Estimates, from a fitted model

For each compound: ML-estimated tensile modulus [GPa]; ML-estimated thermal conductivity [W/(m K)]; ML-estimated volume per atom [Å³/atom]
Ge17Al12 (I-43m) = 97, 12.9, 19.81
CuYNd4 = 41.5, 3.04, 30.3
Ti2.25Ru0.75Al1.1C1.8 = 290, 15.7, 12.48
In2SiMo5 = 235, 11.5, 16.27
W0.95Co0.05C = 590, 54, 10.41
Eu5Si3 = 62, 1.55, 28.8
Cr1.93Fe0.07GeC = 215, 15.2, 11.32
Zr0.88Nb0.12C (Fm-3m) = 418, 26.8, 12.91
Zr0.94Hf0.06 = 99, 18.0, 23.2
AgSmGe = 130, 1.99, 21.2
BRh = 290, 40.0, 9.87
Mg3PO = 165, 5.3, 14.36
HoClS = 52, 2.40, 25.9
Ti0.96In0.04 = 120, 14.0, 17.68
Ce0.7La0.3 = 31.8, 7.3, 35.0
Zn3Sr2Br2O4 = 65, 1.81, 18.89